Estimated by a model fitted to DFT

monoclinic ZrO2 (space group P21/c), Ba on Zr's site next to Fe on Zr's site by surrogate HSE06 hybrid DFT (remark: shallow levels aren't counted) -> E(1-/0) - E_VBM 1.23 eV
bixbyite diindium trioxide (space group No. 206), B at the In position complexed with Mg at the In position by ML-predicted HSE06 hybrid DFT (remark: shallow levels aren't counted) -> E(1-/0) - E_VBM 1.21 eV
beta-gallium sesquioxide (space group No. 12), Cu at the Ga position complexed with Ge at the Ga position by estimated HSE06 hybrid DFT (remark: shallow levels aren't counted) -> E(0/1+) - E_VBM 1.37 eV
alpha-quartz silicon(IV) oxide, K at the Si position complexed with a vacant Si site by estimated HSE06 hybrid DFT (remark: shallow levels aren't counted) -> E(5-/4-) - E_VBM 6.49 eV
h-boron nitride (space group No. 194), C at the N position complexed with a K interstitial by ML-estimated HSE06 hybrid DFT (remark: shallow levels aren't counted) -> E(0/1+) - E_VBM 1.13 eV
rutile tin(IV) oxide (space group No. 136), Mg at the Sn position complexed with Mn at the Sn position by ML-predicted HSE06 hybrid DFT (remark: shallow levels aren't counted) -> E(1-/0) - E_VBM 1.24 eV
ordered Hf₀.₅Zr₀.₅O₂ (space group No. 7), La at the Zr position complexed with Te at the O position, an ordered alloy by estimated HSE06 hybrid DFT (remark: shallow levels aren't counted) -> E(1-/1+) - E_VBM 2.23 eV
zircon-type ZrSiO₄, Al at the Si position complexed with a Li interstitial by ML-estimated HSE06 hybrid DFT (remark: shallow levels aren't counted) -> E(0/1+) - E_VBM 0.28 eV